Machine-learning estimates, not calculations

| Compound | System | Theory | Charge-conserving binding energy for As_N(+3) + Mg_Al(0) → As_N–Mg_Al(+3) [eV] |
|---|---|---|---|
| 2H-AlN | As substituting for N paired with Mg on the Al site | ML-predicted HSE06 | 2.3 |